Estimates, from a fitted model

For each compound: ML-estimated fundamental gap [electronvolts]; ML-estimated mean atomic volume [Å³ per atom]; ML-estimated heat of formation [eV/atom]
Cs3VW3O13: 2.69, 17.1, -2.4
Zr0.9Ti0.1ClO0.43: 0.65, 19.6, -2.3
Cu0.25Zn3.75B6SeO12: 5.21, 9.7, -2.3
Gd3.58Sc0.42S6: 2.14, 22, -2.3
BaMnSi2O6: 4.53, 13.6, -3.1
SmAgTe2: 1.11, 29, -1.1
Hg0.99Li0.01Cl (I4/mmm): 3.45, 27, -0.70
BaBi0.95Fe0.05ClO2 (Cmcm, no. 63): 2.98, 21, -2.2
Na0.6LuAg0.4O2: 3.89, 14.0, -2.8
Ba3Ag2Sn2S7.68O0.32: 2.25, 25, -1.3
Ho2Mg2Al4Se8S3: 2.74, 24, -1.5
GdNO4: 4.75, 12.3, -1.8
Cr1.65Sb0.35Te1.3Se1.7: 0.49, 23, -0.50
SrBe2Sb2: 0.75, 23, -0.46
Si0.53Ge0.47: 1.02, 21, -0.05
Cu1.69Ag0.31ZnSnSe4: 0.99, 23, -0.48
RbYGeO4: 5.37, 16.1, -2.8
AlCoS3: 1.41, 16.8, -0.9
Eu2Hg3I7: 2.10, 40, -1.1
Al5BiSe5: 2.04, 26, -0.8
Rb3Ag9P4S15.04Se0.96: 2.57, 23, -0.52
Sr3F3BiO3: 3.59, 16.9, -3.1
PtH7C3SBSe: 2.52, 11.9, -0.18
Ca0.75Ba0.25AgP: 0.99, 21, -0.8